Learned estimates of DFT results.

We ran ML-r2SCAN+rVV10 on VSe2Br2 (2L) (remark: this method failed a lab check) and found that its energy per unit area required to separate the layers is 0.23 J/m².
When bilayer ReO3F is calculated with ML-r2SCAN+rVV10 (remark: this method failed a lab check), the energy per unit area required to separate the layers is 0.29 J/m².
We ran ML-r2SCAN+rVV10 on AgPH2O2 (2L) (remark: this method failed a lab check) and found that its energy per unit area required to separate the layers is 0.23 J/m².
We ran ML-r2SCAN+rVV10 on bilayer Ta2Pd3I5 (remark: this method failed a lab check) and found that its energy per unit area required to separate the layers is 0.29 J/m².
We ran ML-r2SCAN+rVV10 on Ti5P2Se4 (2L) (remark: this method failed a lab check) and found that its energy per unit area required to separate the layers is 0.39 J/m².
We ran ML-r2SCAN+rVV10 on Sn2Sc2Se5 (2L) (remark: this method failed a lab check) and found that its energy per unit area required to separate the layers is 0.32 J/m².
We ran ML-r2SCAN+rVV10 on bilayer ZrBr3 (group 151) (remark: this method failed a lab check) and found that its energy per unit area required to separate the layers is 0.21 J/m².
We ran ML-r2SCAN+rVV10 on VIrTe4 (2L) (remark: this method failed a lab check) and found that its energy per unit area required to separate the layers is 0.41 J/m².